| Crystal | Space group | Theory | Bulk modulus B [GPa] |
|---|---|---|---|
| BiGaHf2Ti4O16 | Cm | ML-r2SCAN+rVV10 | 185 |
| Tl2Sb3As3O13 | Cc | ML-r2SCAN+U | 33.0 |
| Ba3CaSn4F24 | P312 | ML-r²SCAN | 42.2 |
| Fe5AlS8 | P3m1 | ML-r2SCAN+D4 | 67 |